LuHfC₂ (101̄4) surface (R3̄m, rhombohedral) / ML-DFT (r2SCAN) / surface formation energy 1.60 J/m^2